Task: estimate the ML-r2SCAN result for Ta3Ag on amorphous Al2O3 (remark: a learned potential made the glass).
Answer: work of separation W_sep without relaxation 1.54 J/m^2

Task: estimate the ML-r2SCAN result for a PtSc/HfO2 stack (remark: a learned potential made the glass).
Answer: work of separation W_sep without relaxation 3.13 J/m^2

Task: estimate the ML-r2SCAN result for a largely disordered Ti3Al/Al2O3 stack (remark: a learned potential made the glass).
Answer: work of separation W_sep without relaxation 3.68 J/m^2

Q: What does ML-r2SCAN give for TaCo on amorphous ZrO2 (remark: a learned potential made the glass)?
A: The work of separation W_sep without relaxation is 3.38 J/m^2.

Q: What does ML-r2SCAN give for a crystalline Zr3TiN4/Al2O3 stack, with 4.5 interfacial O atoms per nm² (remark: a learned potential made the glass)?
A: The work of separation W_sep without relaxation is 4.34 J/m^2.

Task: estimate the ML-r2SCAN result for a crystalline Zr3MoN4/HfO2 stack (remark: a learned potential made the glass).
Answer: work of separation W_sep without relaxation 2.35 J/m^2

Q: What does ML-r2SCAN give for a crystalline Mo/HfSiO4 stack, with 7 interfacial O atoms per nm² (remark: a learned potential made the glass)?
A: The work of separation W_sep without relaxation is 1.15 J/m^2.

Q: What does ML-r2SCAN give for a Si3Mg/ZrO2 stack (remark: a learned potential made the glass)?
A: The work of separation W_sep without relaxation is 2.19 J/m^2.

Q: What does ML-r2SCAN give for a Fe3W/SiO2 stack (remark: a learned potential made the glass)?
A: The work of separation W_sep without relaxation is 1.64 J/m^2.

Task: estimate the ML-r2SCAN result for a Ta3Rh/Al2O3 stack (remark: a learned potential made the glass).
Answer: work of separation W_sep without relaxation 2.78 J/m^2

Task: estimate the ML-r2SCAN result for Ti3Pd on amorphous HfO2 (remark: a learned potential made the glass).
Answer: work of separation W_sep without relaxation 3.66 J/m^2

Q: What does ML-r2SCAN give for a ZrTi/ZrO2 stack (remark: a learned potential made the glass)?
A: The work of separation W_sep without relaxation is 4.51 J/m^2.

Task: estimate the ML-r2SCAN result for an Y3Nb/ZrO2 stack (remark: a learned potential made the glass).
Answer: work of separation W_sep without relaxation 4.51 J/m^2

Q: What does ML-r2SCAN give for a crystalline HfTaN2/HfSiO4 stack (remark: a learned potential made the glass)?
A: The work of separation W_sep without relaxation is 0.79 J/m^2.

Task: estimate the ML-r2SCAN result for a Pb3Sn/HfO2 stack (remark: a learned potential made the glass).
Answer: work of separation W_sep without relaxation 0.28 J/m^2

Task: estimate the ML-r2SCAN result for Ba3Lu on amorphous SiO2 (remark: a learned potential made the glass).
Answer: work of separation W_sep without relaxation 3.16 J/m^2

Q: What does ML-r2SCAN give for a Pt3Mg/HfSiO4 stack, with 4.5 interfacial O atoms per nm² (remark: a learned potential made the glass)?
A: The work of separation W_sep without relaxation is 2.09 J/m^2.

Q: What does ML-r2SCAN give for a Ta3Ba/SiO2 stack (remark: a learned potential made the glass)?
A: The work of separation W_sep without relaxation is 2.14 J/m^2.

Task: estimate the ML-r2SCAN result for a RuSr/HfO2 stack, with 4.5 interfacial O atoms per nm² (remark: a learned potential made the glass).
Answer: work of separation W_sep without relaxation 2.72 J/m^2

Task: estimate the ML-r2SCAN result for a crystalline VZrC2/HfO2 stack (remark: a learned potential made the glass).
Answer: work of separation W_sep without relaxation 1.62 J/m^2

Task: estimate the ML-r2SCAN result for a crystalline Tl3Hf/ZrO2 stack, with 2 interfacial O atoms per nm² (remark: a learned potential made the glass).
Answer: work of separation W_sep without relaxation 2.58 J/m^2

Task: estimate the ML-r2SCAN result for a Sn3Bi/ZrO2 stack (remark: a learned potential made the glass).
Answer: work of separation W_sep without relaxation 0.35 J/m^2

Q: What does ML-r2SCAN give for an IrLa/ZrO2 stack, with 7 interfacial O atoms per nm² (remark: a learned potential made the glass)?
A: The work of separation W_sep without relaxation is 3.29 J/m^2.

Q: What does ML-r2SCAN give for a largely disordered Ca3Al/HfSiO4 stack (remark: a learned potential made the glass)?
A: The work of separation W_sep without relaxation is 3.06 J/m^2.